{"formula": "SrZrxTi1−xO3 (x = 0.75)/KNbO3 heterostructure, coherently strained to (001)-oriented PbSnO3", "xc": "an ML model of a dielectric-dependent hybrid + SOC", "remark": "this method failed a lab check", "ΔEv (SrZr0.75Ti0.25O3 relative to KNbO3) [eV]": -0.5}
{"formula": "PbHfO3/YInO3 on YInO3(001)", "xc": "an ML model of a dielectric-dependent hybrid + SOC", "remark": "this method failed a lab check", "ΔEv (PbHfO3 relative to YInO3) [eV]": 0.6}
{"formula": "β-Al0.75In0.5Ga0.75O3/β-(AlxGa1−x)2O3 (x = 0.125) heterostructure, coherently strained to (010)-oriented β-Al0.25In0.25Ga1.5O3", "xc": "an ML model of a dielectric-dependent hybrid + SOC", "remark": "this method failed a lab check", "ΔEv (β-Al0.75In0.5Ga0.75O3 relative to β-Al0.25Ga1.75O3) [eV]": 0.0}
{"formula": "β-Al1.5Ga0.5O3/β-AlIn0.5Ga0.5O3 on β-Ga2O3(010)", "xc": "an ML model of a dielectric-dependent hybrid + SOC", "remark": "this method failed a lab check", "ΔEv (β-Al1.5Ga0.5O3 relative to β-AlIn0.5Ga0.5O3) [eV]": -0.1}
{"formula": "β-(InxGa1−x)2O3 (x = 0.25)/β-Ga2O3 heterostructure, coherently strained to (001)-oriented β-Ga2O3", "xc": "an ML model of a dielectric-dependent hybrid + SOC", "remark": "this method failed a lab check", "ΔEv (β-In0.5Ga1.5O3 relative to β-Ga2O3) [eV]": 0.1}
{"formula": "PbHfO3/BaTiO3 on SrSnO3(001)", "xc": "an ML model of a dielectric-dependent hybrid + SOC", "remark": "this method failed a lab check", "ΔEv (PbHfO3 relative to BaTiO3) [eV]": 0.6}
{"formula": "SrSnO3/LaScO3 on K0.5Na0.5TaO3(001)", "xc": "an ML model of a dielectric-dependent hybrid + SOC", "remark": "this method failed a lab check", "ΔEv (SrSnO3 relative to LaScO3) [eV]": -0.8}
{"formula": "PbZrxGe1−xO3 (x = 0.25)/LaScO3 heterostructure, coherently strained to (001)-oriented KTaO3", "xc": "an ML model of a dielectric-dependent hybrid + SOC", "remark": "this method failed a lab check", "ΔEv (PbZr0.25Ge0.75O3 relative to LaScO3) [eV]": 0.7}
{"formula": "β-Ga2O3/β-AlInxGa1−xO3 (x = 0.25) heterostructure, coherently strained to (−201)-oriented β-Ga2O3", "xc": "an ML model of a dielectric-dependent hybrid + SOC", "remark": "this method failed a lab check", "ΔEv (β-Ga2O3 relative to β-AlIn0.25Ga0.75O3) [eV]": 0.0}
{"formula": "β-AlGaO3/β-Al0.25In0.5Ga1.25O3 on β-Al0.5Ga1.5O3(−201)", "xc": "an ML model of a dielectric-dependent hybrid + SOC", "remark": "this method failed a lab check", "ΔEv (β-AlGaO3 relative to β-Al0.25In0.5Ga1.25O3) [eV]": -0.6}
{"formula": "KTaxNb1−xO3 (x = 0.75)/NaNbO3 heterostructure, coherently strained to (001)-oriented LaScO3", "xc": "an ML model of a dielectric-dependent hybrid + SOC", "remark": "this method failed a lab check", "ΔEv (KTa0.75Nb0.25O3 relative to NaNbO3) [eV]": -0.1}
{"formula": "β-Al0.5In0.25Ga1.25O3/β-AlInxGa1−xO3 (x = 0.5) heterostructure, coherently strained to (010)-oriented β-Al0.25Ga1.75O3", "xc": "an ML model of a dielectric-dependent hybrid + SOC", "remark": "this method failed a lab check", "ΔEv (β-Al0.5In0.25Ga1.25O3 relative to β-AlIn0.5Ga0.5O3) [eV]": 0.1}
{"formula": "NaSbO3/KTaxNb1−xO3 (x = 0.75) heterostructure, coherently strained to (001)-oriented Sr0.5Ca0.5GeO3", "xc": "an ML model of a dielectric-dependent hybrid + SOC", "remark": "this method failed a lab check", "ΔEv (NaSbO3 relative to KTa0.75Nb0.25O3) [eV]": -0.8}
{"formula": "LaAlO3/NaxAg1−xTaO3 (x = 0.5) heterostructure, coherently strained to (001)-oriented SrTiO3", "xc": "an ML model of a dielectric-dependent hybrid + SOC", "remark": "this method failed a lab check", "ΔEv (LaAlO3 relative to Na0.5Ag0.5TaO3) [eV]": -0.5}
{"formula": "LaSc0.5In0.5O3/Sr0.5Pb0.5ZrO3 on BaHf0.5Sn0.5O3(001)", "xc": "an ML model of a dielectric-dependent hybrid + SOC", "remark": "this method failed a lab check", "ΔEv (LaSc0.5In0.5O3 relative to Sr0.5Pb0.5ZrO3) [eV]": -0.7}
{"formula": "PbHfO3/KTaO3 heterostructure, coherently strained to (001)-oriented PbZr0.75Ti0.25O3", "xc": "an ML model of a dielectric-dependent hybrid + SOC", "remark": "this method failed a lab check", "ΔEv (PbHfO3 relative to KTaO3) [eV]": 0.7}
{"formula": "SrZrO3/Ba0.5Ca0.5Hf0.25Sn0.75O3 heterostructure, coherently strained to (001)-oriented La0.5Bi0.5LuO3", "xc": "an ML model of a dielectric-dependent hybrid + SOC", "remark": "this method failed a lab check", "ΔEv (SrZrO3 relative to Ba0.5Ca0.5Hf0.25Sn0.75O3) [eV]": 0.1}
{"formula": "PbTi0.25Ge0.75O3/K0.5Ag0.5Ta0.25Nb0.75O3 on Ca0.5Pb0.5SnO3(001)", "xc": "an ML model of a dielectric-dependent hybrid + SOC", "remark": "this method failed a lab check", "ΔEv (PbTi0.25Ge0.75O3 relative to K0.5Ag0.5Ta0.25Nb0.75O3) [eV]": 0.5}
{"formula": "CaxPb1−xHfO3 (x = 0.5)/SrZrxHf1−xO3 (x = 0.75) heterostructure, coherently strained to (001)-oriented PbZr0.75Sn0.25O3", "xc": "an ML model of a dielectric-dependent hybrid + SOC", "remark": "this method failed a lab check", "ΔEv (Ca0.5Pb0.5HfO3 relative to SrZr0.75Hf0.25O3) [eV]": 1.4}
{"formula": "β-(InxGa1−x)2O3 (x = 0.25)/β-Al0.25In0.5Ga1.25O3 heterostructure, coherently strained to (001)-oriented β-In0.5Ga1.5O3", "xc": "an ML model of a dielectric-dependent hybrid + SOC", "remark": "this method failed a lab check", "ΔEv (β-In0.5Ga1.5O3 relative to β-Al0.25In0.5Ga1.25O3) [eV]": -0.1}
{"formula": "β-Al0.25Ga1.75O3/β-Ga2O3 on β-Al0.5In0.25Ga1.25O3(010)", "xc": "an ML model of a dielectric-dependent hybrid + SOC", "remark": "this method failed a lab check", "ΔEv (β-Al0.25Ga1.75O3 relative to β-Ga2O3) [eV]": 0.0}
{"formula": "CaZrO3/PbTiO3 on SrTiO3(001)", "xc": "an ML model of a dielectric-dependent hybrid + SOC", "remark": "this method failed a lab check", "ΔEv (CaZrO3 relative to PbTiO3) [eV]": -1.5}
{"formula": "SrxCa1−xSnO3 (x = 0.5)/NaSbO3 heterostructure, coherently strained to (001)-oriented SrZr0.25Ti0.75O3", "xc": "an ML model of a dielectric-dependent hybrid + SOC", "remark": "this method failed a lab check", "ΔEv (Sr0.5Ca0.5SnO3 relative to NaSbO3) [eV]": 0.0}
{"formula": "β-(InxGa1−x)2O3 (x = 0.125)/β-(AlxGa1−x)2O3 (x = 0.75) heterostructure, coherently strained to (−201)-oriented β-Al0.5Ga1.5O3", "xc": "an ML model of a dielectric-dependent hybrid + SOC", "remark": "this method failed a lab check", "ΔEv (β-In0.25Ga1.75O3 relative to β-Al1.5Ga0.5O3) [eV]": 0.6}
{"formula": "β-(AlxGa1−x)2O3 (x = 0.625)/β-Ga2O3 heterostructure, coherently strained to (001)-oriented β-Al0.25In0.25Ga1.5O3", "xc": "an ML model of a dielectric-dependent hybrid + SOC", "remark": "this method failed a lab check", "ΔEv (β-Al1.25Ga0.75O3 relative to β-Ga2O3) [eV]": -0.2}
{"formula": "SrSnO3/KTaxNb1−xO3 (x = 0.5) heterostructure, coherently strained to (001)-oriented BaSnO3", "xc": "an ML model of a dielectric-dependent hybrid + SOC", "remark": "this method failed a lab check", "ΔEv (SrSnO3 relative to KTa0.5Nb0.5O3) [eV]": -0.6}
{"formula": "CaZr0.5Hf0.5O3/PbSnO3 on CaZr0.5Hf0.5O3(001)", "xc": "an ML model of a dielectric-dependent hybrid + SOC", "remark": "this method failed a lab check", "ΔEv (CaZr0.5Hf0.5O3 relative to PbSnO3) [eV]": -1.0}
{"formula": "β-Al0.75In0.5Ga0.75O3/β-AlIn0.25Ga0.75O3 on β-Ga2O3(001)", "xc": "an ML model of a dielectric-dependent hybrid + SOC", "remark": "this method failed a lab check", "ΔEv (β-Al0.75In0.5Ga0.75O3 relative to β-AlIn0.25Ga0.75O3) [eV]": 0.3}
{"formula": "PbHfxSn1−xO3 (x = 0.75)/KxNa1−xNbO3 (x = 0.5) heterostructure, coherently strained to (001)-oriented Ba0.5Ca0.5Zr0.5Hf0.5O3", "xc": "an ML model of a dielectric-dependent hybrid + SOC", "remark": "this method failed a lab check", "ΔEv (PbHf0.75Sn0.25O3 relative to K0.5Na0.5NbO3) [eV]": 0.4}
{"formula": "YInO3/BaxCa1−xSnO3 (x = 0.5) heterostructure, coherently strained to (001)-oriented LaGa0.75Sc0.25O3", "xc": "an ML model of a dielectric-dependent hybrid + SOC", "remark": "this method failed a lab check", "ΔEv (YInO3 relative to Ba0.5Ca0.5SnO3) [eV]": 1.0}
{"formula": "BaxPb1−xHfO3 (x = 0.5)/NaSbO3 heterostructure, coherently strained to (001)-oriented BaSnO3", "xc": "an ML model of a dielectric-dependent hybrid + SOC", "remark": "this method failed a lab check", "ΔEv (Ba0.5Pb0.5HfO3 relative to NaSbO3) [eV]": 0.8}
{"formula": "LaxBi1−xInO3 (x = 0.5)/BaxPb1−xZrO3 (x = 0.5) heterostructure, coherently strained to (001)-oriented BaHf0.5Sn0.5O3", "xc": "an ML model of a dielectric-dependent hybrid + SOC", "remark": "this method failed a lab check", "ΔEv (La0.5Bi0.5InO3 relative to Ba0.5Pb0.5ZrO3) [eV]": 0.1}